Q: What does ML-r2SCAN+rVV10 with HSE06 band edges give for P21/c Ca3WO6(010) on P-4m2 AlGaAs2(100) [zincblende (110)]?
A: The VBO (Ca3WO6 − AlGaAs2) is -3.54 eV.